Surrogate-model predictions

CaPtO<sub>3</sub>(010)/RbLaO<sub>2</sub>(0001) stack; ML-predicted r2SCAN+rVV10; work of separation 1.06 J/m²
PtS(101)/Lu<sub>2</sub>Ti<sub>2</sub>O<sub>7</sub>(110) stack; ML-predicted r2SCAN+rVV10; work of separation 0.65 J/m²
Cmce Ga(100) on P6/mmm YSi2(10-11); ML-predicted r2SCAN+rVV10; work of separation 1.3 J/m²
P63/mmc Cd(10-11) on Fm-3m NiO(100); ML-predicted r2SCAN+rVV10 (remark: this method failed a lab check: work of separation); work of separation 0.77 J/m²
AlB<sub>2</sub>(10-12)/Na<sub>2</sub>Te(110) stack; ML-predicted r2SCAN+rVV10 (remark: this method failed a lab check: work of separation); work of separation 0.77 J/m²
KBr(110) (rock salt structure) with a La(111) overlayer; ML-predicted r2SCAN+rVV10 (remark: this method failed a lab check: a work of adhesion's change between two substrates); work of separation 0.54 J/m²
rhombohedral Al<sub>2</sub>O<sub>3</sub>(01-12)/Ba<sub>2</sub>HfS<sub>4</sub>(001) stack; ML-predicted r2SCAN+rVV10; work of separation 1.07 J/m²
I4/mcm Hf2Si(211) on Pm-3m Ca3BiN(110); ML-predicted r2SCAN+rVV10 (remark: this method failed a lab check: work of separation); work of separation 1.14 J/m²